Surrogate-model predictions

compound	system	method	complex binding energy, Fe_Ga(+1) + Mn_Ga(+1) → Fe_Ga–Mn_Ga(+2) [eV]
β-Ga2O3	Fe on Ga's site next to Mn on Ga's site	ML-predicted HSE06	-0.06